Machine-learning estimates (not first-principles results)

Calculations on a-Hf$_{0.57}$Lu$_{0.29}$La$_{0.14}$O$_{1.785}$ with ML-r2SCAN+rVV10 (remark: a learned potential made the glass) yield a density of 8.9 g/cm³. Calculations on a-Al$_{0.66}$Si$_{0.19}$Ti$_{0.15}$O$_{1.67}$ with ML-r2SCAN+rVV10 (remark: a learned potential made the glass) yield a density of 3.1 g/cm³. With ML-r2SCAN+rVV10, we obtain for a-Te$_{0.5}$Ti$_{0.4}$La$_{0.1}$O$_{1.95}$ (remark: a learned potential made the glass) a density of 5.0 g/cm³. With ML-r2SCAN+rVV10, we obtain for a-Nb$_{0.55}$Al$_{0.2}$Ga$_{0.18}$Hf$_{0.07}$O$_{2.085}$ (remark: a learned potential made the glass) a density of 4.6 g/cm³. Calculations on amorphous Ga34P16As17Se33 with ML-r2SCAN+rVV10 (remark: a learned potential made the glass) yield a density of 4.6 g/cm³. Calculations on a-SiAlO$_{x}$N$_{y}$ (Si:Al = 89:11, O:N = 10:90) with ML-r2SCAN+rVV10 (remark: a learned potential made the glass) yield a density of 3.0 g/cm³. Calculations on amorphous Ge47B53 with ML-r²SCAN (remark: a learned potential made the glass) yield a density of 5.0 g/cm³. With ML-r²SCAN, we obtain for Mo$_{0.88}$P$_{0.12}$ metallic glass (remark: a learned potential made the glass) a density of 9.4 g/cm³.